Within ML-r2SCAN with hybrid band edges, amorphous Hf0.9Ba0.1O1.9 on GaN (remark: a learned potential made the glass; this method failed a lab check) is found to have a conduction band offset (CBO, Hf$_{0.9}$Ba$_{0.1}$O$_{1.9}$ relative to GaN) of 1.98 eV.
Within ML-r2SCAN with hybrid band edges, a-Hf$_{0.6}$Pr$_{0.4}$O$_{1.31}$N$_{0.33}$/GaN (remark: a learned potential made the glass; this method failed a lab check; 4f levels left out) is found to have a conduction band offset (CBO, Hf$_{0.6}$Pr$_{0.4}$O$_{1.31}$N$_{0.33}$ relative to GaN) of 1.39 eV.
a-Si$_{0.7}$Nb$_{0.3}$O$_{1.84}$N$_{0.2}$/InGaAs$_2$ was studied in ML-r2SCAN with hybrid band edges (remark: a learned potential made the glass; this method failed a lab check), where its conduction band offset (CBO, Si$_{0.7}$Nb$_{0.3}$O$_{1.84}$N$_{0.2}$ relative to InGaAs$_2$) equals 2.44 eV.
Within ML-r2SCAN with hybrid band edges, amorphous Dy2Si2O7 on monolayer MoTe2 (remark: a learned potential made the glass; this method failed a lab check; 4f levels left out) is found to have a conduction band offset (CBO, Dy$_2$Si$_2$O$_7$ relative to MoTe$_2$) of 2.32 eV.
a-BeO$_{0.61}$N$_{0.26}$/4H-SiC was studied in ML-r2SCAN with hybrid band edges (remark: a learned potential made the glass; this method failed a lab check), where its conduction band offset (CBO, Be$_1$O$_{0.61}$N$_{0.26}$ relative to 4H-SiC) equals 1.76 eV.
a-TbYO$_3$/SiGe was studied in ML-r2SCAN with hybrid band edges (remark: a learned potential made the glass; this method failed a lab check; 4f levels left out), where its conduction band offset (CBO, TbYO$_3$ relative to SiGe) equals 1.91 eV.
a-Mg$_{0.6}$Hf$_{0.4}$O$_{1.4}$/GaN was studied in ML-r2SCAN with hybrid band edges (remark: a learned potential made the glass; this method failed a lab check), where its conduction band offset (CBO, Mg$_{0.6}$Hf$_{0.4}$O$_{1.4}$ relative to GaN) equals 1.58 eV.
a-Mg$_2$Nb$_2$O$_7$/4H-SiC was studied in ML-r2SCAN with hybrid band edges (remark: a learned potential made the glass; this method failed a lab check), where its conduction band offset (CBO, Mg$_2$Nb$_2$O$_7$ relative to 4H-SiC) equals -0.09 eV.
Within ML-r2SCAN with hybrid band edges, a-Ga$_{0.7}$Lu$_{0.3}$O$_{0.91}$N$_{0.39}$/GaN (remark: a learned potential made the glass; this method failed a lab check) is found to have a conduction band offset (CBO, Ga$_{0.7}$Lu$_{0.3}$O$_{0.91}$N$_{0.39}$ relative to GaN) of 0.39 eV.
a-Y$_{0.6}$Ca$_{0.4}$O$_{1.3}$/4H-SiC was studied in ML-r2SCAN with hybrid band edges (remark: a learned potential made the glass; this method failed a lab check), where its conduction band offset (CBO, Y$_{0.6}$Ca$_{0.4}$O$_{1.3}$ relative to 4H-SiC) equals -0.31 eV.
a-Ti$_{0.9}$Zn$_{0.1}$O$_{1.38}$N$_{0.35}$/GaAs was studied in ML-r2SCAN with hybrid band edges (remark: a learned potential made the glass; this method failed a lab check), where its conduction band offset (CBO, Ti$_{0.9}$Zn$_{0.1}$O$_{1.38}$N$_{0.35}$ relative to GaAs) equals 0.38 eV.
Within ML-r2SCAN with hybrid band edges, amorphous Sm0.6Sb0.4O1.9 on InP (remark: a learned potential made the glass; this method failed a lab check; 4f levels left out) is found to have a conduction band offset (CBO, Sm$_{0.6}$Sb$_{0.4}$O$_{1.9}$ relative to InP) of 1.41 eV.
a-BeHfO$_3$/monolayer WSe$_2$ was studied in ML-r2SCAN with hybrid band edges (remark: a learned potential made the glass; this method failed a lab check), where its conduction band offset (CBO, BeHfO$_3$ relative to WSe$_2$) equals 2.06 eV.
Within ML-r2SCAN with hybrid band edges, a-Ca$_{0.6}$Sr$_{0.4}$O/4H-SiC (remark: a learned potential made the glass; this method failed a lab check) is found to have a conduction band offset (CBO, Ca$_{0.6}$Sr$_{0.4}$O$_1$ relative to 4H-SiC) of -0.67 eV.
a-P$_{0.5}$Sn$_{0.5}$O$_{1.37}$N$_{0.59}$/GaN was studied in ML-r2SCAN with hybrid band edges (remark: a learned potential made the glass; this method failed a lab check), where its conduction band offset (CBO, P$_{0.5}$Sn$_{0.5}$O$_{1.37}$N$_{0.59}$ relative to GaN) equals 1.51 eV.
amorphous B0.6Sc0.4O1.5 on 4H-SiC was studied in ML-r2SCAN with hybrid band edges (remark: a learned potential made the glass; this method failed a lab check), where its conduction band offset (CBO, B$_{0.6}$Sc$_{0.4}$O$_{1.5}$ relative to 4H-SiC) equals 1.84 eV.
Within ML-r2SCAN with hybrid band edges, a-Ho$_{0.6}$Al$_{0.4}$O$_{1.5}$/Ge (remark: a learned potential made the glass; this method failed a lab check; 4f levels left out) is found to have a conduction band offset (CBO, Ho$_{0.6}$Al$_{0.4}$O$_{1.5}$ relative to Ge) of 2.80 eV.
amorphous Ti0.6La0.4O1.1N0.47 on InGaSb2 was studied in ML-r2SCAN with hybrid band edges (remark: a learned potential made the glass; this method failed a lab check), where its conduction band offset (CBO, Ti$_{0.6}$La$_{0.4}$O$_{1.1}$N$_{0.47}$ relative to InGaSb$_2$) equals 1.83 eV.
a-B$_{0.7}$Ti$_{0.3}$O$_{1.65}$/InP was studied in ML-r2SCAN with hybrid band edges (remark: a learned potential made the glass; this method failed a lab check), where its conduction band offset (CBO, B$_{0.7}$Ti$_{0.3}$O$_{1.65}$ relative to InP) equals 2.35 eV.
a-DyYO$_3$/GaN was studied in ML-r2SCAN with hybrid band edges (remark: a learned potential made the glass; this method failed a lab check; 4f levels left out), where its conduction band offset (CBO, DyYO$_3$ relative to GaN) equals 1.30 eV.
Within ML-r2SCAN with hybrid band edges, a-Sm$_2$Zn$_2$O$_5$/4H-SiC (remark: a learned potential made the glass; this method failed a lab check; 4f levels left out) is found to have a conduction band offset (CBO, Sm$_2$Zn$_2$O$_5$ relative to 4H-SiC) of -0.92 eV.
Within ML-r2SCAN with hybrid band edges, a-Dy$_{0.9}$Sc$_{0.1}$O$_{0.91}$N$_{0.39}$/4H-SiC (remark: a learned potential made the glass; this method failed a lab check; 4f levels left out) is found to have a conduction band offset (CBO, Dy$_{0.9}$Sc$_{0.1}$O$_{0.91}$N$_{0.39}$ relative to 4H-SiC) of -0.34 eV.
Within ML-r2SCAN with hybrid band edges, a-Al$_{0.8}$Y$_{0.2}$O$_{1.29}$N$_{0.14}$/GaN (remark: a learned potential made the glass; this method failed a lab check) is found to have a conduction band offset (CBO, Al$_{0.8}$Y$_{0.2}$O$_{1.29}$N$_{0.14}$ relative to GaN) of 2.09 eV.
Within ML-r2SCAN with hybrid band edges, a-AlPO$_4$/SiGe$_3$ (remark: a learned potential made the glass; this method failed a lab check) is found to have a conduction band offset (CBO, AlPO$_4$ relative to SiGe$_3$) of 3.93 eV.